Machine-learning estimates, not calculations

[ML-predicted HSE06] monoclinic ZrO2, nearest-neighbour pair of substitutional Al on the Zr site and Ag substituting for Zr: energy gain upon Ag_Zr(0) + Al_Zr(0) → Ag_Zr–Al_Zr(0) = 1.33 eV
[ML-HSE06] germanium, 1NN complex of Si at a site normally held by Ge with one Co atom in place of a host Ge atom: binding energy (Fermi level at the conduction band's bottom) = -0.01 eV
[ML-estimated HSE06] β-Si3N4, extra, interstitial potassium atom beside germanium on the silicon site: binding energy (positive if they attract) (Ge_Si(-2) + K_i(+1) → Ge_Si–K_i(-1)) = 2.03 eV
[ML-HSE06] α-Al2O3 [R-3c], substitutional Cu on the Al site as a nearest neighbour of substitutional Zn on the Al site: binding energy associated with Cu_Al(0) + Zn_Al(0) → Cu_Al–Zn_Al(0) = 0.4 eV
[ML-estimated HSE06] 2H-MoS2 [P63/mmc], K_i defect with the Al-on-Mo substitution as its nearest neighbour: energy released by the reaction Al_Mo(-2) + K_i(+1) → Al_Mo–K_i(-1) = 0.99 eV
[surrogate HSE06] alpha-GaN, Li_Ga-Na_Ga pair: neutral binding energy = 1.82 eV
[ML-predicted HSE06] 4H-SiC, hydrogen interstitial beside bismuth on the silicon site: energy gain upon Bi_Si(+1) + H_i(-1) → Bi_Si–H_i(0) = 1.01 eV
[ML-estimated HSE06] wurtzite AlN, Fe on Al's site next to Fe on Al's site: binding energy for all-neutral constituents = 0.2 eV
[surrogate HSE06] InGaZnO4 [P2/m], Y occupying one Zn site with the Sr_Zn substitutional defect as its nearest neighbour, an ordered alloy: binding energy with the Fermi level at the valence band's top = -0.14 eV
[ML-estimated HSE06] bixbyite In2O3, first-neighbour pair formed by Al on the In sublattice and Na occupying one In site: complex binding energy for total charge -1 = 0.49 eV
[surrogate HSE06] monoclinic HfO2, one Ta atom in place of a host Hf atom in the first coordination shell of an interstitial Cu atom: fixed-charge binding energy for Ta_Hf(+1) + Cu_i(+2) → Ta_Hf–Cu_i(+3) = -0.36 eV
[ML-estimated HSE06] Hf0.5Zr0.5O2 in hafnia's polar orthorhombic form, with Hf and Zr in alternate (001) planes, Li on Hf's site next to W on Hf's site: binding energy at E_F = the conduction band's bottom = -1.33 eV
[surrogate HSE06] β-Ga2O3 [C2/m], nearest-neighbor pair of a nickel atom occupying a gallium site and hafnium substituting for gallium: stabilization energy of the pair in Hf_Ga(+1) + Ni_Ga(-1) → Hf_Ga–Ni_Ga(0) = 0.44 eV
[ML-estimated HSE06] 3C-GaP, calcium atom occupying a gallium site next to a carbon interstitial: energy lowering upon pairing, Ca_Ga(-1) + C_i(0) → Ca_Ga–C_i(-1) = 0.48 eV
[estimated HSE06] bulk hexagonal BN, single N atom replacing B and S substituting for N on neighbouring sites: pair binding energy (N_B(-1) + S_N(0) → N_B–S_N(-1)) = 3.98 eV
[ML-estimated HSE06] anatase TiO2 [I41/amd], single Ti vacancy immediately neighbouring an extra C atom between lattice sites: binding energy (positive if they attract) (Fermi level at mid-gap) = 3.9 eV
[ML-predicted HSE06] zinc-blende GaAs, single Al atom replacing Ga and Mg occupying one Ga site side by side: binding energy (positive if they attract) (Fermi level at the conduction band's bottom) = -0.01 eV
[ML-predicted HSE06] 2H-WSe2, substitutional Ga on the W sublattice beside Al on the W site: association energy for Al_W(-2) + Ga_W(-1) → Al_W–Ga_W(-3) = -0.38 eV
[ML-HSE06] hexagonal La2O3 [P-3m1], C on the La site paired with Sc at a La site: pair binding energy (C_La(-5) + Sc_La(0) → C_La–Sc_La(-5)) = 0.4 eV
[surrogate HSE06] cubic indium(III) phosphide [F-43m], vanadium in an interstitial position paired with a P antisite on the In site: pairing energy (neutral pair from neutral constituents, positive = bound) = 1.54 eV
[ML-estimated HSE06] cubic CeO2, one N atom in an interstitial position and Cu at a site normally held by Ce on neighbouring sites: pair binding energy at total charge -2 = 1.75 eV
[ML-estimated HSE06] SiGe, ordered as zinc blende (the real alloy is random), complex of one Ag atom in place of a host Ge atom and Sn substituting for Ge at nearest-neighbour separation: binding energy (positive if they attract) (Ag_Ge(-2) + Sn_Ge(0) → Ag_Ge–Sn_Ge(-2)) = 0.06 eV
[surrogate HSE06] CaF2 [Fm-3m], In on the Ca site paired with O replacing a F atom: charge-neutral pair binding energy = 5.03 eV
[ML-HSE06] rutile GeO2 [P42/mnm], nearest-neighbor pair of an extra, interstitial H atom and interstitial Cu: complex binding energy for total charge +2 = -0.03 eV